Values estimated by a neural network for known or invented materials (not simulated directly):

ML-r2SCAN run on MoZnPb4 (space group I4/mcm) finished: ħω_p (max) = 3.9 eV
ML-r2SCAN run on La2PdAl (space group P2_1/m) finished: ħω_p (max) = 3.0 eV
ML-r2SCAN run on LaRhMg (space group I41md) finished: ħω_p (max) = 2.9 eV
ML-r2SCAN run on Sc2Pt (space group Pnma) finished: ħω_p (max) = 2.6 eV
ML-r2SCAN run on LuRh2Ge (space group I4/mmm) finished: ħω_p (max) = 7.8 eV
ML-r2SCAN run on Y5Zn2 (space group C2/c) finished: ħω_p (max) = 1.7 eV
ML-r2SCAN run on ordered Ni4Te0.5S0.5 (space group C2/c) finished: ħω_p (max) = 3.0 eV
ML-r2SCAN run on SrCo2B2Ge (space group I4/mmm) finished: ħω_p (max) = 3.9 eV
ML-r2SCAN run on Ba2Mg5Zn5Pt4 (space group P21) finished: ħω_p (max) = 3.7 eV
ML-r2SCAN run on In8Pt6Co (space group R-3) finished: ħω_p (max) = 4.5 eV
ML-r2SCAN run on Sc18In4GaSn7 (space group I4/mcm) finished: ħω_p (max) = 1.5 eV
ML-r2SCAN+rVV10 run on Ti3Si3SnAsAu (space group Pmmm) finished: ħω_p (max) = 3.4 eV
ML-r2SCAN run on DyZn2B3Pd2 (space group Cmcm) finished: ħω_p (max) = 4.8 eV
ML-r2SCAN run on Ca2Pd3AgBi4 (space group P-4m2) finished: ħω_p (max) = 4.2 eV
ML-r2SCAN run on La3AgAu3 (space group Imm2) finished: ħω_p (max) = 3.6 eV
ML-r2SCAN run on Ag5PdGa4 (space group P-1) finished: ħω_p (max) = 6.6 eV
ML-r2SCAN run on BaCo (space group Pnma) finished: ħω_p (max) = 1.8 eV
ML-r2SCAN+rVV10 run on InCoSe2 (space group I4/mcm) finished: ħω_p (max) = 0.8 eV
ML-r2SCAN+rVV10 run on Cr3S4 (space group P-3m1) finished: ħω_p (max) = 2.1 eV
ML-r2SCAN run on Nb5V2Ga4 (space group C2/m) finished: ħω_p (max) = 2.7 eV
ML-r2SCAN run on Y8Sc5InCu2Au (space group Amm2) finished: ħω_p (max) = 1.7 eV
ML-r2SCAN run on Y5In3Bi (space group P6_3/mcm) finished: ħω_p (max) = 2.0 eV
ML-r2SCAN run on SrAg4As2 (space group R-3m) finished: ħω_p (max) = 1.7 eV
ML-r2SCAN run on Sr9In7Rh14Au6 (space group R-3m) finished: ħω_p (max) = 2.7 eV
ML-r2SCAN run on Zr2Pd (space group P4/nmm) finished: ħω_p (max) = 4.7 eV
ML-r2SCAN run on Zr35Ta5Al16Te16 (space group Cmce) finished: ħω_p (max) = 2.1 eV
ML-r2SCAN run on Co6Bi9Mo3Rh2 (space group C2/m) finished: ħω_p (max) = 2.7 eV
ML-r2SCAN run on TiMn12B4Mo7 (space group P6_3/mmc) finished: ħω_p (max) = 1.7 eV
ML-r2SCAN run on Mn4Al9InCo2Ni2 (space group P-62m) finished: ħω_p (max) = 3.7 eV
ML-r2SCAN run on Ta10Zn5NiRu2 (space group P2/c) finished: ħω_p (max) = 2.8 eV
ML-r2SCAN run on Ti3Fe8Sb (space group R3m) finished: ħω_p (max) = 2.5 eV
ML-r2SCAN run on WPd6Cu5 (space group Cmmm) finished: ħω_p (max) = 3.9 eV